Machine-learning estimates, not calculations

At the surrogate r2SCAN+rVV10 level, Pm-3m LaZn(100) on Fd-3m Bi2Ru2O7(111) shows a work of interfacial separation of 4.9 J/m^2.
At the surrogate r2SCAN+rVV10 level, FeAl6(001) on top of bcc tungsten(110) shows a work of interfacial separation of 4.5 J/m^2.
At the surrogate r2SCAN+rVV10 level, palladium disulfide (001) on top of samarium oxysulfide (01-11) shows a work of interfacial separation of 0.5 J/m^2.
According to surrogate r2SCAN+rVV10, PrMg2(111) on top of cubic gallium nitride (111)A (remark: this method failed a lab check: work of separation) has a work of interfacial separation of 3.5 J/m^2.
At the surrogate r2SCAN+rVV10 level, NdPt2(100) on top of LaGa2(0001) shows a work of interfacial separation of 3 J/m^2.
At the surrogate r2SCAN+rVV10 level, iridium(111)/hafnium disilicide (111) (C49 type) (remark: this method has passed no lab check, and failed one on pairs that react) shows a work of separation (WoS) of 4.5 J/m^2.
According to surrogate r2SCAN+rVV10, SrPd2(110) on top of silicon(100) (remark: this method failed a lab check: work of separation) has a work of interfacial separation of 3.1 J/m^2.
At the surrogate r2SCAN+rVV10 level, dititanium oxide (0001) on top of zirconium monotelluride (11-20) shows a work of interfacial separation of 2.8 J/m^2.
At the surrogate r2SCAN+rVV10 level, titanium nitride (001)/silicon nitride (10−10) (α-silicon nitride structure) (remark: this method failed its lab check) shows a work of separation (WoS) of 1.7 J/m^2.
According to surrogate r2SCAN+rVV10, BaZrN2(001) on top of lead telluride (100) has a work of interfacial separation of 0.6 J/m^2.
According to surrogate r2SCAN+rVV10, Nb5N6(0001) on top of ditantalum silicide (112) has a work of interfacial separation of 3.7 J/m^2.
According to surrogate r2SCAN+rVV10, hafnium(0001)/TiAl-terminated Ti3AlC(111) (antiperovskite type) (remark: this method has passed no lab check, and failed one on pairs that react) has a work of separation (WoS) of 3.9 J/m^2.
According to surrogate r2SCAN+rVV10, P-3m1 HfSe2(0001) on Cmcm Ca3VN3(010) has a work of interfacial separation of 0.8 J/m^2.
According to surrogate r2SCAN+rVV10, Imm2 Cu2SnTe3(010) on I-42d CdSnAs2(101) (remark: this method failed a lab check: work of separation) has a work of interfacial separation of 0.5 J/m^2.
At the surrogate r2SCAN+rVV10 level, ScNi2(111) on top of cesium fluoride (110) (remark: this method failed a lab check: work of separation) shows a work of interfacial separation of 1 J/m^2.
At the surrogate r2SCAN+rVV10 level, neodymium monotelluride (100) on top of SrHg(100) shows a work of interfacial separation of 0.9 J/m^2.
At the surrogate r2SCAN+rVV10 level, Mn2Au(001) on top of Ba3GeO(010) (remark: this method failed a lab check: work of separation) shows a work of interfacial separation of 1.1 J/m^2.
At the surrogate r2SCAN+rVV10 level, trigonal silica(10-10) on top of magnesium titanate (01-12) shows a work of interfacial separation of 3.8 J/m^2.
At the surrogate r2SCAN+rVV10 level, dinickel germanide (100) on top of RbDyO2(10-14) (remark: this method failed a lab check: work of separation) shows a work of interfacial separation of 1.3 J/m^2.
According to surrogate r2SCAN+rVV10, Ti2AlC(0001) on top of TiRu(110) has a work of interfacial separation of 4.7 J/m^2.
At the surrogate r2SCAN+rVV10 level, C2/m CoGe(001) on P6/mmm AlB2(10-12) shows a work of interfacial separation of 3.5 J/m^2.
At the surrogate r2SCAN+rVV10 level, Fm-3m Rb2SnCl6(110) on I4/mcm CsN3(110) shows a work of interfacial separation of 0.1 J/m^2.
At the surrogate r2SCAN+rVV10 level, nickel antimonide (10-10) on top of diiron boride (001) shows a work of interfacial separation of 2.7 J/m^2.
At the surrogate r2SCAN+rVV10 level, chromium(110)/barium tungstate (001) (scheelite type) (remark: this method failed a lab check: a work of adhesion's change between two substrates) shows a work of separation (WoS) of 1.4 J/m^2.
According to surrogate r2SCAN+rVV10, hexagonal gallium nitride (10-10) on top of tantalum borate (110) has a work of interfacial separation of 1.2 J/m^2.
According to surrogate r2SCAN+rVV10, iron rhodium (100) on top of MgAg(100) has a work of interfacial separation of 3 J/m^2.
At the surrogate r2SCAN+rVV10 level, FeCo(110) on top of yttrium sesquicarbide (100) shows a work of interfacial separation of 2.6 J/m^2.
At the surrogate r2SCAN+rVV10 level, molybdenum diselenide (0001) on top of VFeSb(110) shows a work of interfacial separation of 0.8 J/m^2.
At the surrogate r2SCAN+rVV10 level, P6322 Ni3N(11-21) on P63/mmc Mg(10-11) shows a work of interfacial separation of 3 J/m^2.
According to surrogate r2SCAN+rVV10, iridium monosilicide (101) on top of trivanadium silicide (100) has a work of interfacial separation of 4.5 J/m^2.
According to surrogate r2SCAN+rVV10, nickel monoaluminide (110)/tin dioxide (101) (rutile type) (remark: this method failed a lab check: a work of adhesion's change between two substrates) has a work of separation (WoS) of 2.5 J/m^2.
According to surrogate r2SCAN+rVV10, P63/mmc TaS2(0001) on R-3m B13C2(0001) has a work of interfacial separation of 2.3 J/m^2.